Machine-learning estimates, not calculations

When hexagonal WC(11-20) grown on rhombohedral Sr3V2O8(01-12) is calculated with ML-r2SCAN+rVV10 (remark: this method failed a lab check: work of separation), the ideal work of separation is 1.3 J/m2.

When cubic Pb(100) grown on hexagonal ScAl3C3(10-10) is calculated with ML-r2SCAN+rVV10 (remark: this method failed a lab check: work of separation), the ideal work of separation is 0.7 J/m2.

When tetragonal ZrO2(100) grown on cubic SrS(100) is calculated with ML-r2SCAN+rVV10, the ideal work of separation is 0.7 J/m2.

We ran ML-r2SCAN+rVV10 on orthorhombic AlGaN2(100) [wurtzite (11-20)] grown on orthorhombic Sr2Sn(100) and found that its ideal work of separation is 1.2 J/m2.

When the NiAl(110)/fluorite-structured CaF2(110) interface is calculated with ML-r2SCAN+rVV10 (remark: this method failed a lab check: a work of adhesion's change between two substrates), the ideal work of separation is 0.7 J/m2.

We ran ML-r2SCAN+rVV10 on orthorhombic V3B4(112) grown on hexagonal Ti3AlC2(0001) and found that its ideal work of separation is 5.1 J/m2.

When tetragonal CuAu(110) grown on orthorhombic NiGe(101) is calculated with ML-r2SCAN+rVV10, the ideal work of separation is 2.7 J/m2.

When hexagonal PtSb(10-10) grown on tetragonal ScVO4(101) is calculated with ML-r2SCAN+rVV10 (remark: this method failed a lab check: work of separation), the ideal work of separation is 0.5 J/m2.

We ran ML-r2SCAN+rVV10 on the TiAl(101)/Si-terminated 312 MAX-structured Ti3SiC2(0001) interface (remark: this method has passed no lab check, and failed one on pairs that react) and found that its ideal work of separation is 3.9 J/m2.

We ran ML-r2SCAN+rVV10 on monoclinic NbSb2(10-1) grown on tetragonal NbIr(101) and found that its ideal work of separation is 2.6 J/m2.

We ran ML-r2SCAN+rVV10 on Fd-3m NdPt2(111) on Pm-3m SrHg(100) and found that its ideal work of separation is 2.2 J/m2.

When I4/mcm Ir3Si(110) on I41/amd TiO2(101) is calculated with ML-r2SCAN+rVV10 (remark: this method failed a lab check: work of separation), the ideal work of separation is 1.6 J/m2.

We ran ML-r2SCAN+rVV10 on tetragonal Zr3GeO8(001) grown on rhombohedral Sr3P2O8(01-12) and found that its ideal work of separation is 1 J/m2.

We ran ML-r2SCAN+rVV10 on hexagonal RhTe(10-10) grown on orthorhombic Fe3Al2Si4(010) and found that its ideal work of separation is 2.5 J/m2.

We ran ML-r2SCAN+rVV10 on Pm-3m LaZn(110) on P6/mmm NbB2(10-11) and found that its ideal work of separation is 2.6 J/m2.

We ran ML-r2SCAN+rVV10 on P42/mnm GeO2(100) on Pm-3m Mg3NF3(100) and found that its ideal work of separation is 1.2 J/m2.